ML estimates for real and hypothetical materials:

- SrSe in Fm-3m, #225, Sr diffusion via vacancies, ion charge: 2, path: the easiest: ML-r2SCAN on a learned potential's paths migration energy barrier 1.85 eV
- PbCa2Se3 in P-3m1, #164: ML-r2SCAN and r2SCAN+rVV10 static relative permittivity 25.0